ML-r²SCAN predicts that In solute in Al at 900 K has a free energy of segregation to grain boundaries of -0.49 eV.
ML-r²SCAN gives ZnLaF5 (C2/c, No. 15) a mean electron effective mass of 0.87 m_e.
ML-r²SCAN predicts that aluminum monosulfide (Pbca, No. 61) has a formation energy of -1.00 eV/atom.
ML-r²SCAN predicts that CaFe4As12 (Im-3) has a phonon-limited resistivity at 300 K of 159 μΩ cm.
ML-r2SCAN+rVV10 with HSE06 band edges predicts that a Pt(111) coating on AlPO4(10−12) has an electron barrier of 3.72 eV.
ML-r²SCAN gives amorphous Bi51Cu31B18 (remark: a learned potential made the glass) a formation energy of 0.23 eV/atom.
an ML model of the study of a defect (r2SCAN, against HSE06's band edges) predicts that the P_S defect in ZnMg2S3 (Cc, No. 9) (remark: further charges may be stable) has a defect's formation energy in mid-gap, under the growth that favours it of 1.39 eV.
ML-r2SCAN+rVV10 predicts that a K(110) coating on BeAl2O4(100) (remark: this method failed a lab check) has a work of separation of 1.04 J/m².